## Si$_{1-x}$Ge$_{x}$ (x = 0.875)/GaP on Si(001)
ML-HSE06 + SOC results
remark: this method failed a lab check
valence band offset (first layer relative to the second layer): 1.08 eV

## In$_{0.3125}$Ga$_{0.6875}$As$_{0.9375}$P$_{0.0625}$/AlAs on InAs$_{0.875}$P$_{0.125}$(001)
ML-HSE06 + SOC results
remark: this method failed a lab check
valence band offset (first layer relative to the second layer): 0.43 eV

## In$_{x}$Ga$_{1-x}$N (x = 0.5625)/In$_{x}$Al$_{1-x}$As (x = 0.5) on In$_{0.0625}$Ga$_{0.9375}$As(001)
ML-HSE06 + SOC results
remark: this method failed a lab check
valence band offset (first layer relative to the second layer): -0.22 eV

## InAs$_{1-x}$P$_{x}$ (x = 0.875)/Hg$_{0.25}$Zn$_{0.375}$Mg$_{0.375}$S$_{0.0625}$Se$_{0.9375}$ on InP(001)
ML-HSE06 + SOC results
remark: this method failed a lab check
valence band offset (first layer relative to the second layer): 0.53 eV

## In$_{x}$Ga$_{1-x}$Sb (x = 0.125)/Ge on GaSb(110)
ML-HSE06 + SOC results
remark: this method failed a lab check
valence band offset (first layer relative to the second layer): -0.07 eV

## In$_{0.3125}$Ga$_{0.6875}$As$_{0.75}$Sb$_{0.25}$/Al$_{x}$Ga$_{1-x}$As (x = 0.5625) on GaAs(110)
ML-HSE06 + SOC results
remark: this method failed a lab check
valence band offset (first layer relative to the second layer): 0.88 eV

## Si$_{1-x}$Ge$_{x}$ (x = 0.625)/Si$_{1-x}$Ge$_{x}$ (x = 0.75) on Si(001)
ML-HSE06 + SOC results
remark: this method failed a lab check
valence band offset (first layer relative to the second layer): -0.13 eV

## AlAs0.75Sb0.25/ZnS0.4375Se0.5625 on Si0.5Ge0.5(001)
ML-HSE06 + SOC results
remark: this method failed a lab check
valence band offset (first layer relative to the second layer): 1.24 eV